Predictions of a model fitted to DFT for known or invented materials

Task: estimate the ML model of a dielectric-dependent hybrid + SOC result for the Pb0.5Ba0.5HfO3/Pb0.5Ba0.5SnO3 heterojunction, pseudomorphic on PbZr0.25Sn0.75O3(001) (remark: this method failed a lab check).
Answer: VBM of Ba0.5Pb0.5HfO3 relative to Ba0.5Pb0.5SnO3 0.58 eV

Q: What does an ML model of a dielectric-dependent hybrid + SOC give for the β-Ga1.25Al0.75O3/β-AlGaO3 heterojunction, pseudomorphic on β-AlIn0.5Ga0.5O3(010) (remark: this method failed a lab check)?
A: The VBM of β-Al0.75Ga1.25O3 relative to β-AlGaO3 is 0.04 eV.